Predictions of a model fitted to DFT for possibly hypothetical materials (not first-principles results)

ML-DFT (r2SCAN) run on Sr2AlZn4Fe2Sn (space group Imm2) finished: C66 = 28 GPa